Estimates from a network trained on simulations for known or invented materials.

formula & space group & system & theory & remark & result \\
\hline
monoclinic Hf$_2$Te(001) on tetragonal MgSiAs$_2$(110) & - & - & ML-r2SCAN+rVV10 with HSE06 band edges & this method failed a lab check & n-SBH 0.7 eV \\
Cs$_3$Rh$_2$Se$_4$(100) surface & #15 & - & ML-r2SCAN meta-GGA & - & IP 2.7 eV \\
Li$_3$BTe$_3$ & #62 & Li vacancy (V$_{Li}$) & ML-HSE06 hybrid DFT & further charges may be stable & (−1/0) acceptor level above the valence band 0.5 eV \\
RuSb$_{12}$O$_{20}$ & #197 & - & ML-r2SCAN+U & - & estimated electronic band gap 1.1 eV \\
ordered SiSe$_{1.5}$S$_{0.5}$(100) surface & #4 & from the bulk band edges & ML-r2SCAN+rVV10 & - & IP 6.1 eV \\
AlAs(001)/VB interface & - & - & ML-r2SCAN with HSE06 band edges & this method failed a lab check & n-SBH 0.9 eV \\
low-temperature rhombohedral GaMo$_4$S$_8$ & - & Li-on-Ga substitution (Li$_{Ga}$) & ML-DD-RSH-CAM & further charges may be stable & (−1/0) acceptor level above the valence band 0.3 eV \\
KGeTaO5 & Pnma & (102) surface & ML-r2SCAN+rVV10 & - & IP 5.7 eV \\
Se$_{14}$H$_6$S$_4$ & #15 & - & ML-r2SCAN+rVV10 & - & enthalpy of formation 0.0 eV per atom \\
FeTa$_2$O$_6$ & #60 & Fe diffusion via vacancies, ion charge: 2, path: the easiest & ML-r2SCAN+U on a learned potential's paths & - & migration energy ΔE$_m$ 1.5 eV \\
La$_3$Cu$_2$ & #127 & - & ML-r2SCAN meta-GGA & - & resistivity ρ at 300 K 165 micro-ohm cm \\
La$_{86}$Fe$_8$Si$_6$ metallic glass (at.%) & - & - & ML-r2SCAN meta-GGA & a learned potential made the glass & E$_{form}$ 0.0 eV per atom \\